About these data: all values are estimated by a machine-learned model of the named method and are neither calculated nor measured. Some random noise has been added.

Q: What is the ML-estimated r2SCAN dopant segregation energy for the Nb3Rh/Si(100) interface with In on a host lattice site (remark: an idealized interface)? A: -0.9 eV.
ML-estimated r2SCAN predicts the dopant segregation energy (best interface site relative to the semiconductor interior, negative if the interface is preferred) for Na at an interstitial site at the interface of Si(110) with an overlayer of CoSi (remark: an idealized interface) to be -2.1 eV.
For reference, the ML-estimated r2SCAN segregation energy per atom (most stable interface position minus a position inside the semiconductor) for a single Pd interstitial at the interface of a-Ho0.7Si0.3O1.41N0.16 on Ge(100) (remark: an idealized interface; a learned potential made the glass) is -0.03 eV.
Note on Nb on B's site next to interstitial C in cubic BAs (F-43m): binding energy of the complex for neutral defects (positive means attraction) with ML-estimated HSE06 is 2.5 eV.
Next is Sb(0001) on Nb-terminated aluminium diboride-structured NbB2(0001) with 6.5e14 Cl atoms per square centimetre between them (remark: this method has passed no lab check, and failed one on pairs that react), where ML-estimated r²SCAN+rVV10 puts the relaxed adhesion energy (work per area to split the interface, minimized over which surface keeps the impurity) at about 0.6 J/m².
The value we adopt for the ML-estimated HSE06 binding energy (positive if they attract) (between neutral defects) of the Se–Zr complex (SeGe–ZrGe) in zinc blende SiGe (an ordered alloy) is 1.2 eV.
Using ML-estimated HSE06, we find that the pairing energy for neutral pair from neutral constituents (positive if bound) for the gold interstitial adjacent to the carbon interstitial in zinc-blende Si0.5Ge0.5 (an ordered alloy) is 1.5 eV.
For one Li atom in an interstitial position attached to a vacancy decorated with two S on adjacent substitutional sites in diamond cubic Si (Fd-3m) (remark: all defects neutral), the interstitial trapping energy expected from ML-estimated HSE06 is 1.6 eV.
For the S–P complex (S$_{i}$–P$_{Ge}$) in diamond-cubic Ge, the ML-estimated HSE06 binding energy (positive if they attract) (between neutral defects) is 0.8 eV.
For Bi at a site normally held by Te and the Zr adatom on neighbouring sites in 1L-MoTe2 (remark: all defects neutral), we find the ML-estimated HSE06 binding energy to be about 1.0 eV.
In ML-estimated HSE06, the binding energy Eb (neutral defects, isolated defects minus complex) associated with the P–Ta complex (P_{O}–Ta_{i}) in wurtzite ZnO (P63mc) is 2.6 eV.
When a nitrogen atom occupying an oxygen lattice site complexed with a cobalt atom occupying a strontium lattice site in antiferrodistortive STO is treated with ML-estimated HSE06, the E_b (neutral defects, positive if bound) is about 2.3 eV.
